* NaZnNiSb2 in Cm, No. 8: ML-DFT (r2SCAN) shear modulus 19.9 GPa
* Y2In3Fe8Sn9 in Cm, Y migration by the vacancy mechanism, path: the easiest: ML-r²SCAN on a learned potential's paths migration barrier 2.26 eV
* Mg(0001) on Y2SiO5(001) (X2 oxyorthosilicate structure): ML-r²SCAN+rVV10 with HSE06 band edges electron barrier 2.09 eV
* Ca4Pd2Al3 in C2/m, No. 12: ML-DFT (r2SCAN) plasma frequency 3.41 eV
* Ca4BeAl2SnTeAs6 in P-1, No. 2: ML-r²SCAN and r²SCAN+rVV10 electronic permittivity 9.2
* K2CaF5 in I4mm: ML-r²SCAN+U+rVV10 hole mass 8.2 m_e
* TiAl2/ZnTe(110) Schottky contact: ML-DFT (r2SCAN) interface energy 1.10 J/m²
* Se53Ge26S21 glass: ML-DFT (r2SCAN) (remark: a learned potential made the glass) static dielectric constant 6.89
* zinc-blende BN(110)/cubic KCl(100) interface: ML-r²SCAN+rVV10 with HSE06 band edges valence offset (film less substrate) -0.14 eV
* Ca2Y2Mg2Bi2Se5O5 in P-1, No. 2: ML-hybrid DFT (HSE06) estimated band gap 1.94 eV
* Mo in Ir at 800 K: ML-DFT (r2SCAN) free energy of segregation to grain boundaries -0.15 eV
* BaC3 in P63/mmc, No. 194: ML-r²SCAN+rVV10 formation energy -0.11 eV per atom